Machine-learning estimates, not calculations

compound & space group & system & theory & result \\
\hline
baddeleyite-type HfO2 & - & interstitial lithium beside a Cu_i interstitial & surrogate HSE06 & stabilization energy of the pair in Cu_i(-1) + Li_i(-1) → Cu_i–Li_i(-2) 0.32 eV \\
wurtzite BeO & P63mc & nearest-neighbor pair of fluorine at an oxygen site and arsenic on the beryllium site & ML-predicted HSE06 & complex binding energy with E_F at mid-gap 0.02 eV \\